Learned estimates of DFT results for materials that may not exist (not calculations).

Within ML-r2SCAN, a neutral O vacancy defect (Vac_{O}) in monoclinic C₄Ca₃Nb₂O₁₄ in C2 is found to have a net magnetic moment of the vacancy supercell relative to the pristine supercell of 0.00 Bohr magnetons.

A neutral Se vacancy defect (Vac_{Se}) in orthorhombic Cd₂GeSe₄ in Pnma was studied in ML-r2SCAN, where its net magnetic moment of the vacancy supercell relative to the pristine supercell equals 0.00 Bohr magnetons.

A neutral O vacancy defect (Vac_{O}) in tetragonal AsNbO₅ in P4/n was studied in ML-r2SCAN, where its net magnetic moment of the vacancy supercell relative to the pristine supercell equals 0.00 Bohr magnetons.

A neutral Zr vacancy in ZrTiCuGa in F-43m was studied in ML-r2SCAN, where its net magnetic moment of the vacancy supercell relative to the pristine supercell equals 0.24 Bohr magnetons.

Within ML-r2SCAN, a neutral Dy vacancy defect (Vac_{Dy}) in cubic Dy₈IrMg₄Pt₇ in Ia3̄ (remark: 4f moments left out) is found to have a net magnetic moment of the vacancy supercell relative to the pristine supercell of 0.00 Bohr magnetons.

Within ML-r2SCAN, a neutral C vacancy defect (Va_{C}) in monoclinic C₄HfV₅ in C2/m is found to have a net magnetic moment of the vacancy supercell relative to the pristine supercell of 0.01 Bohr magnetons.

A neutral Sn vacancy defect (Vac_{Sn}) in orthorhombic BaCu₂Sn₂ in Fddd was studied in ML-r2SCAN, where its net magnetic moment of the vacancy supercell relative to the pristine supercell equals 0.00 Bohr magnetons.

Within ML-r2SCAN, a neutral N vacancy defect (Vac_{N}) in monoclinic CuMgMo₂N₃ in P2/m is found to have a net magnetic moment of the vacancy supercell relative to the pristine supercell of 0.01 Bohr magnetons.

Within ML-r2SCAN, a neutral In vacancy defect (Vac_{In}) in rhombohedral Be₃InSi₂Ti₈ in R3̄m is found to have a net magnetic moment of the vacancy supercell relative to the pristine supercell of 0.02 Bohr magnetons.

A neutral O vacancy defect (Vac_{O}) in monoclinic NiO₆OsSb₂ in P2₁/c was studied in ML-r2SCAN, where its net magnetic moment of the vacancy supercell relative to the pristine supercell equals 0.01 Bohr magnetons.

A neutral Fe vacancy defect (Vac_{Fe}) in orthorhombic Fe₃Ir₅ in Cmmm was studied in ML-r2SCAN, where its net magnetic moment of the vacancy supercell relative to the pristine supercell equals 3.51 Bohr magnetons.

Within ML-r2SCAN, a neutral Se vacancy defect (Vac_{Se}) in monoclinic Cs₂Se₄Te in C2/m is found to have a net magnetic moment of the vacancy supercell relative to the pristine supercell of 0.00 Bohr magnetons.

Within ML-r2SCAN, a neutral O vacancy defect (Vac_{O}) in rhombohedral Hf₃O₄U in R3̄m is found to have a net magnetic moment of the vacancy supercell relative to the pristine supercell of 0.01 Bohr magnetons.

A neutral Pd vacancy defect (Vac_{Pd}) in tetragonal Mg₄Pd₂₀ReTi₁₅ in P4/m was studied in ML-r2SCAN, where its net magnetic moment of the vacancy supercell relative to the pristine supercell equals 0.01 Bohr magnetons.

A neutral Sb vacancy in HgMo2Sb4 in P-3m1 was studied in ML-r2SCAN+rVV10, where its net magnetic moment of the vacancy supercell relative to the pristine supercell equals 0.00 Bohr magnetons.

A neutral Si vacancy in Hf7Nb2Si9 in R-3m was studied in ML-r2SCAN, where its net magnetic moment of the vacancy supercell relative to the pristine supercell equals 0.00 Bohr magnetons.